ML estimates (not calculations).

Task: estimate the ML-r2SCAN with HSE06 band edges result for the V(N) defect in ScAlNb₂N₄ (P3̄m1, #164) (remark: further charges may be stable).
Answer: donor level (0/+1) above E_v 0.51 eV

Q: What does ML-r2SCAN with HSE06 band edges give for the Oᵢ defect in Cd(H₂PO₂)₂ (P1̄, #2) (remark: further charges may be stable)?
A: The donor level (0/+1) above E_v is 1.01 eV.

Q: What does ML-DD-RSH-CAM give for the Er(Ca) defect in Ca₂ZnO₃ (Cmc2₁, #36) (remark: further charges may be stable; 4f levels left out)?
A: The donor level (0/+1) above E_v is 5.73 eV.

Task: estimate the ML-HSE06 result for the Ba(Sb) defect in BaSrSmSbO₆ (F4̄3m, #216) (remark: further charges may be stable; 4f levels left out).
Answer: donor level (0/+1) above E_v 1.13 eV

Q: What does ML-r2SCAN with HSE06 band edges give for the V(O) defect in RbNa₂GaO₃ (Pmmn, #59) (remark: further charges may be stable)?
A: The donor level (0/+1) above E_v is 2.46 eV.

Task: estimate the ML-HSE06 result for the Er(Ca) defect in orthorhombic CaSnO₃ (remark: further charges may be stable; 4f levels left out).
Answer: donor level (0/+1) above E_v 4.19 eV

Q: What does ML-HSE06 give for the F(S) defect in PbWS₄ (I4₁/a, #88) (remark: further charges may be stable)?
A: The donor level (0/+1) above E_v is 1.34 eV.

Task: estimate the ML-DD-RSH-CAM result for the F(O) defect in YAcWO₆ (P312, #149) (remark: further charges may be stable).
Answer: donor level (0/+1) above E_v 4.66 eV

Q: What does ML-DD-RSH-CAM give for the V(S) defect in Al₈Se₃S₉ (P1̄, #2) (remark: further charges may be stable)?
A: The donor level (0/+1) above E_v is 1.86 eV.

Q: What does ML-HSE06 give for Ba on K's site in K2UO4 (I4/mmm) (remark: further charges may be stable)?
A: The donor level (0/+1) above E_v is 2.95 eV.

Task: estimate the ML-r2SCAN with HSE06 band edges result for the Ca(Ba) defect in Ba₂CaO₃ (Immm, #71) (remark: further charges may be stable).
Answer: donor level (0/+1) above E_v 0.25 eV

Task: estimate the ML-DD-RSH-CAM result for the F(Te) defect in InGeTe₃ (R3̄, #148) (remark: further charges may be stable).
Answer: donor level (0/+1) above E_v 1.03 eV

Q: What does ML-HSE06 give for the V(S) defect in Y₂S₃ (R3̄c, #167) (remark: further charges may be stable)?
A: The donor level (0/+1) above E_v is 2.78 eV.

Q: What does ML-r2SCAN+rVV10 with HSE06 band edges give for Se on As's site in Sr3AlAs3 (Cmce) (remark: further charges may be stable)?
A: The donor level (0/+1) above E_v is 1.57 eV.

Q: What does ML-HSE06 give for the Cd(S) defect in CdPSe₂S (C2/m, #12) (remark: further charges may be stable)?
A: The donor level (0/+1) above E_v is 1.13 eV.

Q: What does ML-r2SCAN with HSE06 band edges give for V on Zn's site in Zn5Se4S (R3m) (remark: further charges may be stable)?
A: The donor level (0/+1) above E_v is 1.40 eV.

Task: estimate the ML-r2SCAN with HSE06 band edges result for the N(O) defect in NaHf₂(AsO₄)₃ (R3̄c, #167) (remark: further charges may be stable).
Answer: donor level (0/+1) above E_v 1.52 eV

Q: What does ML-r2SCAN with HSE06 band edges give for the N(O) defect in Cu₂NiGeO₄ (I4̄2m, #121) (remark: further charges may be stable)?
A: The donor level (0/+1) above E_v is 0.13 eV.

Task: estimate the ML-r2SCAN with HSE06 band edges result for Cl on O's site in ScVO4 (Cmcm) (remark: further charges may be stable).
Answer: donor level (0/+1) above E_v 3.18 eV

Task: estimate the ML-HSE06 result for the V(O) defect in C₄H₅NO₂S₂ (P2₁2₁2₁, #19) (remark: further charges may be stable).
Answer: donor level (0/+1) above E_v 0.38 eV

Q: What does ML-r2SCAN with HSE06 band edges give for Hg-site Sc in Ag4HgGe2S7 (No. 9) (remark: further charges may be stable)?
A: The donor level (0/+1) above E_v is 1.61 eV.

Q: What does ML-r2SCAN+rVV10 with HSE06 band edges give for the F(Se) defect in Ba₂SeS (R3̄m, #166) (remark: further charges may be stable)?
A: The donor level (0/+1) above E_v is 2.89 eV.

Task: estimate the ML-HSE06 result for V on Hf's site in Lu4Hf3O12 (P-1) (remark: further charges may be stable).
Answer: donor level (0/+1) above E_v 2.09 eV

Q: What does ML-DD-RSH-CAM give for the F(O) defect in TiO₂ (P4₂/mnm, #136) (remark: further charges may be stable)?
A: The donor level (0/+1) above E_v is 3.45 eV.